Machine-learning estimates, not calculations

{"formula": "Pm-3m CsBr(110) on Pnma GdAlO3(001)", "xc": "ML-r2SCAN+rVV10", "ideal work of separation (W_sep) [J/m2]": 0.4}
{"formula": "CuAlS2 (110) grown on LaCuOS (101)", "xc": "ML-r2SCAN+rVV10", "ideal work of separation (W_sep) [J/m2]": 0.9}
{"formula": "TlCl (100) grown on Cu3TaSe4 (110)", "xc": "ML-r2SCAN+rVV10", "ideal work of separation (W_sep) [J/m2]": 0.5}
{"formula": "AlGaN2 (010) [wurtzite (10-10)] grown on ZnWO4 (010)", "xc": "ML-r2SCAN+rVV10", "ideal work of separation (W_sep) [J/m2]": 1.7}